Estimates for ideal, clean interfaces

- Pm-3m PaIr3 (100) with a Fd-3m PrPt2 (111) overlayer: estimated r²SCAN+rVV10 work of separation 4.55 J/m²
- P-3m1 CaMg2N2 (0001) with a Fm-3m SrS (100) overlayer: estimated r²SCAN+rVV10 work of separation 0.56 J/m²
- P42/n Nb3Si(100) on I41/a CaMoO4(001): estimated r²SCAN+rVV10 (remark: this method failed a lab check: work of separation) work of separation 1.78 J/m²
- Cmcm Nb2B3 (111) with a Pm-3m MgPd (100) overlayer: estimated r²SCAN+rVV10 work of separation 3.28 J/m²